A fitted model's guesses for possibly hypothetical materials:

DyBi2Se4Cl (P4/mmm), Zr on Dy's site, in the growth that favours it most | ML-r²SCAN with HSE06 band edges (remark: further charges may be stable) | defect formation enthalpy with the Fermi energy at midgap: -0.01 eV
Tl3Ga6CuAg2Se6 (I4132), Br(Se) center, in the growth limit that most favours this defect | ML-r²SCAN with HSE06 band edges (remark: further charges may be stable) | defect formation enthalpy with the Fermi energy at midgap: 0.69 eV
SrCaMgP2 (Cmc21), interstitial Li | an ML model of the study of a defect (r²SCAN+rVV10, against HSE06's band edges) (remark: further charges may be stable) | ΔHf of the defect at EF = E_VBM + Eg/2 in its most favorable growth limit: 0.06 eV
ordered Sn0.75Ge0.25O2 (Immm), Al(Sn) center | an ML model of the study of a defect (r²SCAN, against HSE06's band edges) (remark: further charges may be stable) | ΔHf of the defect at EF = E_VBM + Eg/2 in its most favorable growth limit: 1.27 eV
ordered SrSn0.5Si0.5As2 (I-4), Sn(Sr) center, in the growth limit that most favours this defect | ML-r²SCAN+rVV10 with HSE06 band edges (remark: further charges may be stable) | defect formation enthalpy with the Fermi energy at midgap: 0.69 eV
Ca2ScTl3Zn6Se11 (I-42m), Al(Zn) center, in the growth limit that most favours this defect | ML-r²SCAN with HSE06 band edges (remark: further charges may be stable) | defect formation enthalpy with the Fermi energy at midgap: 0.22 eV
SiSe2 (silicon diselenide) (Ibam), Cl(Se) center, in the growth limit that most favours this defect | ML-r²SCAN+rVV10 with HSE06 band edges (remark: further charges may be stable) | defect formation enthalpy with the Fermi energy at midgap: 1.36 eV
SAg2 (R-3m), Pd on Ag's site, in the growth that favours it most | ML-r²SCAN+rVV10 with HSE06 band edges (remark: further charges may be stable) | defect formation enthalpy with the Fermi energy at midgap: 0.96 eV